Surrogate-model predictions

hexagonal Ru(10$\bar{1}$1)/cubic TiIr$_{3}$(111) interface | ML-estimated r2SCAN+rVV10 | work of separation 5.84 J/m²
cubic VN(100)/cubic InP(100) interface | ML-estimated r2SCAN+rVV10 (remark: this method failed a lab check: work of separation) | work of separation 1.12 J/m²
body-centered tetragonal In(001)/hexagonal Re(10$\bar{1}$1) interface | ML-estimated r2SCAN+rVV10 | work of separation 3.04 J/m²
trigonal SiO$_{2}$(10$\bar{1}$0)/rhombohedral KLaTe$_{2}$(0001) interface | ML-estimated r2SCAN+rVV10 | work of separation 0.94 J/m²